Compound & Symmetry & Theory & Result \\
\hline
Cr3InN & Pm-3m & ML-r²SCAN, quasi-harmonic to first order & αV/3 at 300 K (r2SCAN) 10.8 ppm/°C \\
Sc₃ZrB & Pm3̄m & ML-r2SCAN & average linear thermal expansion coefficient at 300 K 8.0 ppm/°C \\
Al₂B₅ & Cmcm & ML-r2SCAN & average linear thermal expansion coefficient at 300 K 7.5 ppm/°C \\
NiB₄ & Pnma & ML-r²SCAN+rVV10, quasi-harmonic to first order & αV/3 at 300 K (r2SCAN) 6.0 ppm/°C \\
La2ZrN3 & P-3m1 & ML-r²SCAN, quasi-harmonic to first order & αV/3 at 300 K (r2SCAN) 9.5 ppm/°C \\
NaTiSe2 & R-3m & ML-r²SCAN+rVV10, quasi-harmonic to first order & αV/3 at 300 K (r2SCAN) 19.7 ppm/°C \\
Ni3Sn & Pm-3m & ML-r2SCAN & average linear thermal expansion coefficient at 300 K 12.4 ppm/°C \\
Mn₄Ni₅Pt₈Rh₁₀ & I4/mmm & ML-r²SCAN, quasi-harmonic to first order & αV/3 at 300 K (r2SCAN) 9.9 ppm/°C \\
BaSc₄O₇ & C2/c & ML-r2SCAN & average linear thermal expansion coefficient at 300 K 4.5 ppm/°C \\
Mo5B3 & I4/mcm & ML-r2SCAN & average linear thermal expansion coefficient at 300 K 5.6 ppm/°C \\
Zr₂SnO₆ & Pbcn & ML-r2SCAN & average linear thermal expansion coefficient at 300 K 4.6 ppm/°C \\
CaCu₃O₄ & Cmmm & ML-r2SCAN & average linear thermal expansion coefficient at 300 K 11.7 ppm/°C \\
BaHgSe₂ & Pca2₁ & ML-r²SCAN+rVV10, quasi-harmonic to first order & αV/3 at 300 K (r2SCAN) 16.3 ppm/°C \\
ScAlP₂ & Pmn2₁ & ML-r²SCAN, quasi-harmonic to first order & αV/3 at 300 K (r2SCAN) 6.5 ppm/°C \\
Mn₂HfO₆ & P4/mmm & ML-r²SCAN, quasi-harmonic to first order & αV/3 at 300 K (r2SCAN) 5.4 ppm/°C \\
TiSn₃Se₈O₂₄ & Pa3̄ & ML-r2SCAN & average linear thermal expansion coefficient at 300 K 8.2 ppm/°C \\
YRh₄P₂ & P1 & ML-r²SCAN, quasi-harmonic to first order & αV/3 at 300 K (r2SCAN) 8.9 ppm/°C \\
BeBO₃ & P2₁/c & ML-r²SCAN, quasi-harmonic to first order & αV/3 at 300 K (r2SCAN) 0.7 ppm/°C \\
Y2Cr2C3 & C2/m & ML-r²SCAN, quasi-harmonic to first order & αV/3 at 300 K (r2SCAN) 6.6 ppm/°C \\
MnPtO₂ & R3̄m & ML-r²SCAN+U & average linear thermal expansion coefficient at 300 K 6.8 ppm/°C \\
LaHgPdO₄ & P6̄2c & ML-r2SCAN & average linear thermal expansion coefficient at 300 K 8.4 ppm/°C \\
barite-type barium fluoroberyllate & - & ML-r²SCAN, quasi-harmonic to first order & αV/3 at 300 K (r2SCAN) 19.9 ppm/°C \\
LuCrO4 & P2/c & ML-r²SCAN+U & average linear thermal expansion coefficient at 300 K 7.8 ppm/°C \\
MoCoAs & Pnma & ML-r²SCAN, quasi-harmonic to first order & αV/3 at 300 K (r2SCAN) 9.1 ppm/°C \\